According to ML-r2SCAN meta-GGA, Li4La3SbS8 (R-3m) has a predicted band-gap energy of 2.06 eV.
At the ML-r2SCAN with HSE06 band edges level, NbCr2 on H-terminated diamond(111) (remark: this method failed a lab check) shows a Schottky barrier Φ_n of 4.09 eV.
According to ML-r2SCAN meta-GGA, B2CuS (P2/m) has a bulk modulus B_0 of 112 GPa.
According to ML-r2SCAN+rVV10, antimony(0001) on scheelite-structured YLF(112) (remark: this method failed a lab check) has an ideal work of separation of 0.20 J m⁻².